Rough figures, taken from calculations and perturbed at random

## θ-Al2O3, nitrogen at an oxygen site
approximate HSE06 results
transition level above valence band (+3/+2): 0.31 eV

## wurtzite GaN, Zn replacing a Ga atom paired with a Ga vacancy
approximate HSE06 results
remark: Zn_Ga–v_Ga(0) can rearrange into a lower defect; the host may rearrange around Zn_Ga–v_Ga(0); Zn_Ga–v_Ga can rearrange into a lower defect
E(0/-1) − E_VBM: 0.99 eV

## beta-Ga2O3 (C2/m), nearest-neighbor pair of Ti on the Ga site and a F_O substitution
approximate HSE06 results
+2/+1 ionization level above the VBM: 2.83 eV

## monoclinic HfO2, nearest-neighbor pair of substitutional Si on the Hf sublattice and an Al atom occupying a Hf site
approximate HSE06 results
transition level above valence band (0/-1): 1.33 eV

## 4H-SiC, P substitutional on C adjacent to a vanadium substitutional on Si
approximate hybrid DFT (HSE06) results
remark: at or just beyond a band edge in HSE06
trap level E_t − E_v (0/-1): 3.07 eV

## InGaZnO4 (P2/m), F_O-H_i pair, an ordered alloy
approximate HSE06 results
remark: at or just beyond a band edge in HSE06
(+2/0) level measured from the valence band maximum: 3.17 eV

## molybdenite (MoS2) (P63/mmc), P_S substitutional defect as a nearest neighbour of Ta substituting for Mo
approximate HSE06 results
transition level above valence band (0/-1): 0.31 eV

## cubic Y2O3, Al on the Y sublattice as a nearest neighbour of Zr occupying one Y site
approximate HSE06 results
thermodynamic charge transition level (+1/0) from the valence band: 4.5 eV

## HfZrO4 (Pc), F on O's site, an ordered alloy
approximate HSE06 results
transition level above valence band (0/-1): 5.14 eV

## cubic diamond (C), N_C-S_C pair
approximate HSE06 results
transition level above valence band (+2/+1): 0.64 eV

## α-quartz SiO2, nearest-neighbour pair of the Ge_Si substitutional defect and an interstitial H atom
approximate HSE06 results
(+1/-1) level measured from the valence band maximum: 4.86 eV

## wurtzite AlN, Sc_Al-Zr_Al pair
approximate HSE06 results
(+1/0) level measured from the valence band maximum: 4.08 eV

## baddeleyite (ZrO2), Si_Zr-V_O pair
approximate HSE06 results
position of the 0/-1 level above the VBM: 4.47 eV

## anatase (TiO2), Al on Ti's site next to Mg on Ti's site
approximate HSE06 results
remark: the host may rearrange around Al_Ti–Mg_Ti(+1); a lower state of Al_Ti–Mg_Ti(+1) may be missing; the host may rearrange around Al_Ti–Mg_Ti(0)
E(+1/0) − E_VBM: 0.62 eV

## CaF2 (Fm-3m), nearest-neighbour pair of a vacant F site and Na substituting for Ca
approximate HSE06 results
transition level above valence band (0/-1): 7.99 eV

## bromellite (BeO), complex of the beryllium vacancy and an oxygen vacancy
approximate HSE06 results
location of ε(0/-1) above the valence band edge: 6.38 eV